These calculated values have been blurred a little, so none is exact.

Question: For Ga for Si in plane 2 (site 3, with 2 Ti and 4 Si as neighbours) at a contact of amorphous Ti0.50Si0.50 on Si, sample 14, what is the segregation energy with respect to a bulk site in approximate r²SCAN (VASP, unrelaxed, k points: 4)? Answer: about -1.4 eV.
[approximate HSE06 + SOC] The segregation energy with respect to a bulk site for As for Si in plane 2 (site 2, with 1 Zr and 4 Si as neighbours) at a contact of amorphous Zr0.50Si0.50 on Si, sample 2 is about -0.75 eV.
The table lists the approximate HSE06 + SOC segregation energy with respect to a bulk site for carbon incorporated in the film on the silicon site surrounded by 4 titanium and 4 silicon atoms (site 2) in sample 3 of silicon contacted with amorphous Ti0.50Si0.50 as about -0.60 eV.
For Al for Si in plane 3 (site 1, with 1 Ge and 3 Si as neighbours) at a contact of amorphous Ti0.50(Si,Ge)0.50 on Si0.5Ge0.5, wide sample 3, approximate HSE06 (Ansatz, unrelaxed) gives the segregation energy with respect to a bulk site as -0.44 eV.
For the B-on-Ge defect in atomic layer 2 (site 2, next to 4 Ge atoms) of the Ge/amorphous Ti0.50Ge0.50 junction, sample 1, approximate r²SCAN (Ansatz, on VASP's structure) gives the segregation energy with respect to a bulk site as about 0.17 eV.
Note on In_Si at the a-Mo0.33Si0.67/Si contact (sample 1, plane 2, site 4, neighbours: 1 Mo, 2 Si): segregation energy with respect to a bulk site with approximate r²SCAN (VASP, relaxed, spin orbit: False) is about -1.4 eV.
